Surrogate-model predictions for known or invented materials (not calculations)

We ran ML-r²SCAN and r²SCAN+rVV10 on RbSr2Se4F21 [C2/c] and found that its εs is 7.3.
When melt-quenched amorphous Ca–Al–O–N (49.6 at.% Ca, 7.4 at.% Al, 7.7 at.% O and 35.3 at.% N) is calculated with ML-r²SCAN with HSE06's shift (remark: a learned potential made the glass; this method failed a lab check), the predicted optical band gap Eg from the Tauc plot is 2.52 eV.
When a dilute V dopant in Pd is calculated with ML-DFT-r2SCAN, the solution energy relative to the elemental solute is -1.54 eV.
When the Cu(111)–Y₂SiO₅(1̄11) interface is calculated with ML-r²SCAN+rVV10 with HSE06 band edges, the n-type Schottky barrier height is 3.05 eV.
When an AlSb/Ga₀.₅₆₂₅Al₀.₄₃₇₅Sb heterostructure, (001) orientation, at the in-plane lattice constant of InAs₀.₆₈₇₅Sb₀.₃₁₂₅ is calculated with ML-HSE06 with spin–orbit coupling (remark: this method failed a lab check), the valence band offset Ev(AlSb) − Ev(Al₀.₄₃₇₅Ga₀.₅₆₂₅Sb) is -0.29 eV.
When ScAgC2 [Amm2] is calculated with ML-DFT-r2SCAN, the shear modulus of elasticity is 55 GPa.
We ran ML-DFT-r2SCAN on rhombohedral KCd(NO₂)₃ [No. 146] (remark: without LO-TO splitting) and found that its highest phonon wavenumber at q = 0 (without LO–TO splitting) is 1380 cm^-1.
When monolayer MoSSe (Se side down) on Rh(100) is calculated with ML-r²SCAN+rVV10, the unrelaxed work of adhesion is 1.57 J/m^2.
We ran ML-r²SCAN with HSE06 band edges on Sn on diamond(001) (remark: this method failed a lab check) and found that its n-type Schottky barrier height is 4.54 eV.
We ran ML-r²SCAN+rVV10 on I4/mmm Pr2O2Te(103) on P42/mnm MgF2(100), fit 2 (remark: this method failed a lab check) and found that its separation work is 0.78 J/m^2.
We ran ML-DFT-r2SCAN on a dilute Si solute in Li [Fm-3m] and found that its solution energy relative to the elemental solute is -0.71 eV.
We ran ML-HSE06 with spin–orbit coupling on an Al₀.₁₂₅Ga₀.₈₇₅As₀.₆₂₅Sb₀.₃₇₅/Ga₀.₃₇₅Al₀.₆₂₅P heterostructure, (001) orientation, at the in-plane lattice constant of InP (remark: this method failed a lab check) and found that its valence band offset Ev(Al₀.₁₂₅Ga₀.₈₇₅As₀.₆₂₅Sb₀.₃₇₅) − Ev(Al₀.₆₂₅Ga₀.₃₇₅P) is 0.71 eV.
When BaLa5Ga3 [Amm2] is calculated with ML-DFT-r2SCAN, the intrinsic resistivity at 300 K is 273 micro-ohm cm.
We ran ML-r²SCAN+rVV10 on orthorhombic Ba(OK)₂·3H₂O [No. 62] and found that its average electron effective mass is 0.49 m_e.
We ran an ML model of a dielectric-dependent hybrid with spin–orbit coupling on β-Al1.5In0.25Ga0.25O3/β-AlGaO3 on β-Al0.25In0.25Ga1.5O3(010) (remark: this method failed a lab check) and found that its valence band offset Ev(β-Al₁.₅In₀.₂₅Ga₀.₂₅O₃) − Ev(β-AlGaO₃) is -0.20 eV.
When monoclinic Sr₂SiS₄ [No. 11] is calculated with ML-r²SCAN and PBEsol+U, the electronic dielectric constant is 4.64.
We ran ML-HSE06 with spin–orbit coupling on In0.375Ga0.625As/GaAs0.4375Sb0.5625 on InAs0.8125P0.1875(110) (remark: this method failed a lab check) and found that its valence band offset Ev(In₀.₃₇₅Ga₀.₆₂₅As) − Ev(GaAs₀.₄₃₇₅Sb₀.₅₆₂₅) is -0.30 eV.
When melt-quenched amorphous Si–Ti–O–N (28.3 at.% Si, 8.5 at.% Ti, 42.3 at.% O and 20.9 at.% N) is calculated with ML-DFT-HSE06 (remark: a learned potential made the glass), the predicted band gap Eg including band-tail states is 3.03 eV.
When tetragonal LaZr₂NbAl₆Fe [No. 127] is calculated with ML-DFT-r2SCAN, the K0 is 103 GPa.
When Va_P in monoclinic Cd₂Si₂As₃P [No. 5] is calculated with ML-DFT-HSE06 (remark: further charges may be stable), the (+/0) thermodynamic transition level above the valence band edge is 0.55 eV.
When the NbZn₃/AlN(101̄0) interface is calculated with ML-DFT-r2SCAN, the interface energy is 2.22 J/m^2.
We ran ML-DFT-r2SCAN on Va_Pd× in orthorhombic CaY₂Si₇Sn₆Pd₁₄ [No. 25] (Pd-rich chemical potentials) and found that its ΔEf is 1.25 eV.
When cubic Si(111) covered by half-Heusler LiZnP(110), fit 3 is calculated with ML-r²SCAN+rVV10 with HSE06 band edges, the valence band offset Ev(LiZnP) − Ev(Si) is -0.39 eV.
We ran ML-DFT-r2SCAN on the (221̄) surface plane of monoclinic Sr₂CaSnTe₄ [No. 10] and found that its surface energy is 0.31 J/m^2.
We ran ML-r²SCAN+rVV10 with HSE06 band edges on Al_Zn in cubic ordered Cd₀.₇₅Zn₀.₂₅S [No. 215] (defect formation energy minimized over growth conditions) (remark: further charges may be stable) and found that its defect formation enthalpy with the Fermi energy at midgap is -0.76 eV.
When amorphous Si58Mg42 oxynitride with 28% N is calculated with ML-DFT-HSE06 (remark: a learned potential made the glass), the predicted band gap Eg including band-tail states is 4.30 eV.
We ran ML-r²SCAN+rVV10 on the Re(0001)–Ti-ended PbTiO₃(100) interface (remark: this method failed a lab check) and found that its ideal work of separation (W_sep) is 1.91 J/m^2.
When orthorhombic RhSiSn₂Te₂ [No. 25] is calculated with ML-DFT (LDA), the K0 is 77 GPa.
We ran ML-DFT-r2SCAN on trigonal Sr₂Mg₄SbAs₃ [No. 164] and found that its K0 is 49.3 GPa.
We ran ML-DFT-r2SCAN on the (001) surface plane of tetragonal CaCuAuSi₂ [No. 119] and found that its surface energy is 1.37 J/m^2.
When the (01-12) surface of NbMn3 [R-3m] is calculated with ML-DFT-r2SCAN, the E_vac − EF is 4.09 eV.
When the Fe_Si–Si_Fe double antisite in tetragonal SrFe₂Si₂ [No. 139] (charge: 0) is calculated with ML-DFT-r2SCAN, the formation energy of a close antisite pair is 2.39 eV.